Q: What does ML-r²SCAN give for LuCr2Nb4 (I4/mmm)?
A: The predicted band gap is 0.00 eV.

Q: What does ML-r2SCAN+rVV10 give for KMg8Hg2AsP6 (P4/mmm)?
A: The predicted band gap is 0.87 eV.

Q: What does ML-r²SCAN give for Y3Fe3TcSbO11 (Cm)?
A: The predicted band gap is 0.41 eV.

Q: What does ML-r²SCAN give for RaCa3H16N8 (P21/c)?
A: The predicted band gap is 3.14 eV.

Task: estimate the ML-r²SCAN result for MnFe2NiGe2 (P-3m1).
Answer: predicted band gap 0.00 eV

Task: estimate the ML-r2SCAN+U result for Ca2InMoO6 (C2/m).
Answer: predicted band gap 1.49 eV

Task: estimate the ML-r²SCAN result for LiMgZn2CuF12 (P42nm).
Answer: predicted band gap 0.66 eV

Q: What does ML-r2SCAN+rVV10 give for Au2RuTe3 (P-31m)?
A: The predicted band gap is 0.00 eV.